# Values estimated by a neural network for possibly hypothetical materials (not first-principles results)

[ML-r2SCANh] PbHfSi2O7 in C2: static dielectric constant = 21.4
[ML-r²SCAN] BaTi2Nb2Ge4 in I4mm: bulk modulus = 93 GPa
[ML-r2SCAN+rVV10] single-layer MoSi₂N₄ contacted by TaC(100): unrelaxed work of separation = 0.48 J/m²
[ML-HSE] GdCoO3 in Pnma: estimated band gap = 3.05 eV